Machine-learning estimates, not calculations

* alpha-quartz SiO2 (P3221), As_O-Mg_Si pair: ML-HSE06 (remark: shallow levels aren't counted) E(+1/0) − E_VBM 3.52 eV
* MgO (Fm-3m), complex of a single Te atom replacing O and Na at a site normally held by Mg at nearest-neighbour separation: ML-estimated HSE06 (remark: shallow levels aren't counted) E(+4/+3) − E_VBM 0.22 eV
* monoclinic HfO2, Cu_i-Li_i complex: ML-HSE06 (remark: shallow levels aren't counted) ε(0/-2) − E_V 5.6 eV
* c-Si, substitutional Ag on the Si sublattice next to a Si vacancy: ML-estimated HSE06 (remark: shallow levels aren't counted) ε(-1/-2) − E_V 1.1 eV
* zinc-blende InP (F-43m), vacancy on the P sublattice directly beside substitutional F on the P site: ML-HSE06 (remark: shallow levels aren't counted) 0/-1 thermodynamic level (from VBM) 1.23 eV
* cubic diamond (C), Si_C-N_i pair: ML-estimated HSE06 (remark: shallow levels aren't counted) thermodynamic +1/0 level above the valence band 1.77 eV
* 3C-SiC, interstitial Cu next to interstitial H: ML-estimated HSE06 (remark: shallow levels aren't counted) transition level above valence band (+2/0) 1.1 eV
* cubic In2O3, F on O's site next to Sb on In's site: ML-predicted HSE06 (remark: shallow levels aren't counted) +3/+2 level relative to the VBM 2.35 eV
* β-Si3N4 (P63/m), Be occupying one Si site as a nearest neighbour of a single Y atom replacing Si: estimated HSE06 (remark: shallow levels aren't counted) transition level above valence band (-2/-3) 2.77 eV
* cubic Sc2O3 (Ia-3), As_Sc-Mn_Sc complex: surrogate HSE06 (remark: shallow levels aren't counted) thermodynamic charge transition level (-2/-3) from the valence band 4.88 eV
* wurtzite BeO (P63mc), Fe at an interstitial site in the first coordination shell of the O vacancy: estimated HSE06 (remark: shallow levels aren't counted) transition level above valence band (-3/-4) 9.56 eV
* cubic Y2O3 (Ia-3), substitutional arsenic on the yttrium sublattice paired with a nitrogen atom occupying an oxygen site: surrogate HSE06 (remark: shallow levels aren't counted) (-1/-3) level measured from the valence band maximum 4.62 eV
* orthorhombic Si2N2O, phosphorus atom occupying a nitrogen site beside carbon replacing a nitrogen atom: estimated HSE06 (remark: shallow levels aren't counted) +1/0 thermodynamic level (from VBM) 1.67 eV
* Hf0.5Zr0.5O2 in hafnia's polar orthorhombic form, with Hf and Zr in alternate (001) planes, complex of substitutional Ag on the Zr site and one N atom in an interstitial position at nearest-neighbour separation: ML-HSE06 (remark: shallow levels aren't counted) transition level above valence band (+3/+2) 0.62 eV
* sapphire (Al2O3), I on O's site next to Mn on Al's site: estimated HSE06 (remark: shallow levels aren't counted) ε(+3/+2) above the valence band maximum 0.37 eV
* wurtzite AlN (P63mc), Mn atom occupying an Al site next to a N atom at an interstitial site: ML-estimated HSE06 (remark: shallow levels aren't counted) transition level above valence band (0/-1) 2.77 eV